ScB₂/AlP(001) interface by ML-r2SCAN with HSE06 band edges (remark: this method failed a lab check) -> n-SBH 0.5 eV
TiPt₃/diamond(100) interface by ML-r2SCAN with HSE06 band edges (remark: this method failed a lab check) -> n-SBH 4.3 eV
Au3In on Ge(001) by ML-r2SCAN with HSE06 band edges (remark: this method failed a lab check) -> n-SBH 0.7 eV
IrSn2 on 6H-SiC(000-1) by ML-r2SCAN with HSE06 band edges (remark: this method failed a lab check) -> n-SBH 1.2 eV